Surrogate-model predictions (not simulated directly):

ML-r2SCAN and r2SCAN+rVV10 run on Rb6Na3Np3Al2Se15 (Cm, #8) finished: electronic part of the relative permittivity (ε_el) = 5.33
ML-r2SCAN and HSE06 run on BaMnPF (P4/nmm, #129) finished: electronic part of the relative permittivity (ε_el) = 5.81
ML-r²SCAN run on RbAl2NO5 (P-1, #2) finished: high-frequency dielectric constant ε_∞ (r2SCAN) = 2.34
ML-HSE06 run on BiRuP2Se6 (R-3, #148) finished: electronic part of the relative permittivity (ε_el) = 9.4
ML-HSE06 run on Na3LiTi2O6 (C2/m, #12) finished: electronic part of the relative permittivity (ε_el) = 3.72
ML-HSE06 run on Ba2HoCu2CoO7 (R-3m, #166) finished: electronic part of the relative permittivity (ε_el) = 4.80
ML-HSE06 run on Sr24As7PN8 (I222, #23) finished: electronic part of the relative permittivity (ε_el) = 6.97
ML-PBEsol+U run on Sc2CuRuO6 (Cm) finished: electronic part of the relative permittivity (ε_el) = 7.48
ML-HSE06, on the structure from r2SCAN+U run on Cu2WO5 (C2/m, #12) finished: electronic part of the relative permittivity (ε_el) = 3.71
ML-HSE06 run on CaAl2Se4 (Cccm, #66) finished: electronic part of the relative permittivity (ε_el) = 5.23
ML-r²SCAN run on Ca6PN2I3 (C2/m) finished: high-frequency dielectric constant ε_∞ (r2SCAN) = 5.21
ML-r²SCAN run on Zn2In2S5 (P-3m1) finished: high-frequency dielectric constant ε_∞ (r2SCAN) = 6.19
ML-r2SCAN and r2SCAN+rVV10 run on KAgHfCl6 (P-1, #2) finished: electronic part of the relative permittivity (ε_el) = 3.06
ML-r²SCAN run on K2CrSn3O4F6 (Pc, #7) finished: high-frequency dielectric constant ε_∞ (r2SCAN) = 3.49
ML-r²SCAN run on Ba2Y2O5 (Ima2, #46) finished: high-frequency dielectric constant ε_∞ (r2SCAN) = 3.74
ML-r2SCAN+U and HSE06 run on NH4NaMnP2S7·3H2O (Cc, #9) finished: electronic part of the relative permittivity (ε_el) = 3.26
ML-r²SCAN run on RbCuSe4 (P212121, #19) finished: high-frequency dielectric constant ε_∞ (r2SCAN) = 7.42
ML-HSE06 run on Mg2ZnCu2S7 (I41/a, #88) finished: electronic part of the relative permittivity (ε_el) = 6.60
ML-r²SCAN run on Li3SiS (R-3m) finished: high-frequency dielectric constant ε_∞ (r2SCAN) = 6.08
ML-r²SCAN run on Cs3CuPu4V4O24 (P1, #1) finished: high-frequency dielectric constant ε_∞ (r2SCAN) = 4.39
ML-r²SCAN run on Y17NiZr6O36 (P1, #1) finished: high-frequency dielectric constant ε_∞ (r2SCAN) = 4.83
ML-r²SCAN run on LiThAgAs2 (P3m1, #156) finished: high-frequency dielectric constant ε_∞ (r2SCAN) = 13.0
ML-r²SCAN run on KCN (P1) finished: electronic part of the relative permittivity (ε_el) = 2.12
ML-HSE06 run on ScCuO2 (P63/mmc, #194) finished: electronic part of the relative permittivity (ε_el) = 4.73
ML-HSE06 run on SrTiTeO6 (P-31c, #163) finished: electronic part of the relative permittivity (ε_el) = 3.48
ML-HSE06 run on MnSbS2Br (Pnma, #62) finished: electronic part of the relative permittivity (ε_el) = 7.36
ML-HSE06 run on BaCoF4 (Cmc21, #36) finished: electronic part of the relative permittivity (ε_el) = 2.38
ML-HSE06 run on KCu2H3Se2O10 (C2/m, #12) finished: electronic part of the relative permittivity (ε_el) = 2.95
ML-r²SCAN run on Sc2Si4O11 (I4mm) finished: electronic part of the relative permittivity (ε_el) = 2.77
ML-HSE06 run on RbTaSBr4 (C2, #5) finished: electronic part of the relative permittivity (ε_el) = 3.82
ML-HSE06 run on cesium lanthanum double tungstate (C2/c, #15) finished: electronic part of the relative permittivity (ε_el) = 3.79
ML-HSE06 run on Ca3P6O6N8 (P-3, #147) finished: electronic part of the relative permittivity (ε_el) = 3.43